These calculated values have been blurred a little, so none is exact

compound & symmetry & system & method & result \\
\hline
2H-WSe2 & P63/mmc & V_Se-H_i complex & approximate HSE06 & binding energy (attraction positive) for v_Se(-1) + H_i(0) → v_Se–H_i(-1) 1.31 eV \\
SiC & - & N_int carrying total charge 0, 3C, unpaired electrons: 1 & approximate HSE06 & diffusion barrier (in all three dimensions) 2.36 eV \\
α-quartz SiO2 & - & nearest-neighbor pair of S substituting for O and a Mg atom occupying a Si site & approximate HSE06 & transition level above valence band (-1/-2) 4.81 eV \\
AlAs & F-43m & Zn migration by the interstitial mechanism, zinc-blende, charge 0 & approximate HSE06 & rate-limiting migration barrier (in all three dimensions) 1.03 eV \\